Machine-learning estimates for real and hypothetical materials (not simulated directly):

With ML-DFT-r2SCAN, we obtain for LaZr2Co2 (space group I4/mmm) a bulk modulus of 96 GPa. Calculations on Y₆InSe₃S₂ (space group P3̄m1) with ML-r2SCAN+rVV10 yield a bulk modulus of 81 GPa. With ML-DFT-r2SCAN, we obtain for VWNi₆ (space group Pmm2) a bulk modulus of 256 GPa. Calculations on Ba4O3S (space group P-3m1) with ML-r2SCAN+rVV10 yield a bulk modulus of 63 GPa.